Estimates, from a fitted model

# ML-estimated mean atomic volume [Å³ per atom]; ML-estimated melting point [K]
Si₄H₁₁AuBIP₂ 15.23, 480
ZrIr₀.₅Rh₀.₅ [Pm3̄m, #221] 17.72, 2103
Rb₂VAgTe₄ 36.0, 886
KAg₃S₂ 22.2, 1069
ScAlCd₂ 19.91, 1249
Fe₃Ag₅BiSb₃F₂₆ 14.55, 760
Ca₂CoClO₃ 14.06, 1559
KMn3Ag6Se8O24 14.43, 810